Learned estimates of DFT results.

CdBa₃Se₄ (P4̄3m, No. 215), V_Cd, under the most favorable growth conditions for the defect / ML-r2SCAN with HSE06 band edges (remark: further charges may be stable) / midgap formation energy: 1.52 eV
MgMoTeO₆ (P2₁2₁2, No. 18), Cr_Mg, under the most favorable growth conditions for the defect / ML-r2SCAN+rVV10 with HSE06 band edges (remark: further charges may be stable) / midgap formation energy: 0.21 eV
In₄GeS₄ (Pa3̄, No. 205), Cl_S / an ML model of the study of a defect (r2SCAN, against HSE06's band edges) (remark: further charges may be stable) / defect formation energy (DFE) with EF at the center of the band gap, under defect-favoring growth conditions: -0.13 eV
As₂SeS₂ (P2₁/c, No. 14), Sᵢ, under the most favorable growth conditions for the defect / ML-r2SCAN+rVV10 with HSE06 band edges (remark: further charges may be stable) / midgap formation energy: 0.72 eV
ordered Ge₀.₂₅Si₀.₇₅O₂ (P3₂21, No. 154), Al_Ge, under the most favorable growth conditions for the defect / ML-r2SCAN with HSE06 band edges (remark: further charges may be stable) / midgap formation energy: 0.30 eV
GeAs₂Se₄ (R3̄m, No. 166), Naᵢ / an ML model of the study of a defect (r2SCAN+rVV10, against HSE06's band edges) (remark: further charges may be stable) / defect formation energy (DFE) with EF at the center of the band gap, under defect-favoring growth conditions: 1.27 eV
ordered Mg₀.₅Cd₀.₅Te (I4̄2d, No. 122), Al_Mg / an ML model of the study of a defect (r2SCAN+rVV10, against HSE06's band edges, with one trapped carrier's self-interaction removed) (remark: further charges may be stable) / defect formation energy (DFE) with EF at the center of the band gap, under defect-favoring growth conditions: -0.04 eV
BaZnO2 (P3121), Na on Ba's site, in the growth that favours it most / ML-r2SCAN with HSE06 band edges (remark: further charges may be stable) / midgap formation energy: 0.31 eV
ordered Ti₀.₁₂₅Hf₀.₈₇₅O₂ (Immm, No. 71), Nb_Ti, under the most favorable growth conditions for the defect / ML-r2SCAN with HSE06 band edges (remark: further charges may be stable) / midgap formation energy: -0.52 eV
SrZn₂O₃ (Immm, No. 71), F_O, under the most favorable growth conditions for the defect / ML-r2SCAN with HSE06 band edges (remark: further charges may be stable) / midgap formation energy: 0.12 eV
MoSe₃ (Pna2₁, No. 33), O_Se, under the most favorable growth conditions for the defect / ML-r2SCAN with HSE06 band edges (remark: further charges may be stable) / midgap formation energy: 1.31 eV
K₂LiGaAs₂ (Cmce, No. 64), Sr_K, under the most favorable growth conditions for the defect / ML-r2SCAN+rVV10 with HSE06 band edges (remark: further charges may be stable) / midgap formation energy: 0.37 eV
BaCeF₆ (R3̄m, No. 166), Ta_Ce, under the most favorable growth conditions for the defect / ML-r2SCAN with HSE06 band edges (remark: further charges may be stable) / midgap formation energy: -0.70 eV
Al2Sn(RaO3)2F2 (I41/amd), F vacancy, in the growth that favours it most / ML-r2SCAN with HSE06 band edges (remark: further charges may be stable) / midgap formation energy: 0.27 eV
Mg₃SeO₆ (R3̄, No. 148), Mgᵢ, under the most favorable growth conditions for the defect / ML-r2SCAN with HSE06 band edges (remark: further charges may be stable) / midgap formation energy: 3.46 eV
AgCuWS₄ (I222, No. 23), Hᵢ / an ML model of the study of a defect (r2SCAN+rVV10, against HSE06's band edges) (remark: further charges may be stable) / defect formation energy (DFE) with EF at the center of the band gap, under defect-favoring growth conditions: 1.74 eV
alumotantite (AlTaO₄), Mg_Al / an ML model of the study of a defect (r2SCAN, against HSE06's band edges) (remark: further charges may be stable) / defect formation energy (DFE) with EF at the center of the band gap, under defect-favoring growth conditions: 0.45 eV
erbium copper sulfide ErCuS$_2$ (Pnma), substitutional Ni impurity at the Er site, under the most favorable growth conditions for the defect / ML-r2SCAN with HSE06 band edges (remark: further charges may be stable) / midgap formation energy: 0.64 eV
Mg₂Cd₃TeS₄ (I4̄m2, No. 119), Bi_S / an ML model of the study of a defect (r2SCAN+rVV10, against HSE06's band edges) (remark: further charges may be stable) / defect formation energy (DFE) with EF at the center of the band gap, under defect-favoring growth conditions: 1.76 eV
YVRh₂Sb₂ (Pmn2₁, No. 31), Vac_Sb, under the most favorable growth conditions for the defect / ML-r2SCAN with HSE06 band edges (remark: further charges may be stable) / midgap formation energy: 3.60 eV
Al₄SiO₈ (C2/m, No. 12), Mn_Al, under the most favorable growth conditions for the defect / ML-r2SCAN with HSE06 band edges (remark: further charges may be stable) / midgap formation energy: 0.54 eV
Cs₂LiCl₃ (Cmcm, No. 63), Hᵢ / an ML model of the study of a defect (r2SCAN, against HSE06's band edges) (remark: further charges may be stable) / defect formation energy (DFE) with EF at the center of the band gap, under defect-favoring growth conditions: 2.04 eV
Zn2TeSe (I-42d), Sn on Zn's site, in the growth that favours it most / ML-r2SCAN+rVV10 with HSE06 band edges (remark: further charges may be stable) / midgap formation energy: 1.46 eV
Li2SbNbO6 (R3), Nb vacancy, in the growth that favours it most / ML-r2SCAN with HSE06 band edges (remark: further charges may be stable) / midgap formation energy: 6.50 eV
ordered Mg₀.₅Hg₀.₅Te (P4̄m2, No. 115), Mgᵢ, under the most favorable growth conditions for the defect / ML-r2SCAN+rVV10 with HSE06 band edges (remark: further charges may be stable) / midgap formation energy: 0.92 eV
BaCa3Te4 (P63/mmc), F on Te's site, in the growth that favours it most / ML-r2SCAN with HSE06 band edges (remark: further charges may be stable) / midgap formation energy: 0.58 eV
SnGeTe2 (Pm), Ga on Te's site / an ML model of the study of a defect (r2SCAN+rVV10, against HSE06's band edges) (remark: further charges may be stable) / defect formation energy (DFE) with EF at the center of the band gap, under defect-favoring growth conditions: 1.20 eV
ordered GaSb₀.₁₂₅As₀.₈₇₅ (F4̄3m, No. 216), Feᵢ / an ML model of the study of a defect (r2SCAN, against HSE06's band edges) (remark: further charges may be stable) / defect formation energy (DFE) with EF at the center of the band gap, under defect-favoring growth conditions: 2.29 eV
Ca2ZnMoO6 (R3), Mo vacancy, in the growth that favours it most / ML-r2SCAN with HSE06 band edges (remark: further charges may be stable) / midgap formation energy: 7.08 eV
BaPb₂TeSe₂ (P3̄m1, No. 164), Pb_Ba, under the most favorable growth conditions for the defect / ML-r2SCAN with HSE06 band edges (remark: further charges may be stable) / midgap formation energy: -0.05 eV
Sr₂NbN₃ (C2/c, No. 15), W_Nb, under the most favorable growth conditions for the defect / ML-r2SCAN with HSE06 band edges (remark: further charges may be stable) / midgap formation energy: -0.64 eV
Cs2KAsO4 (P21/m), interstitial Na / an ML model of the study of a defect (r2SCAN, against HSE06's band edges) (remark: further charges may be stable) / defect formation energy (DFE) with EF at the center of the band gap, under defect-favoring growth conditions: 0.32 eV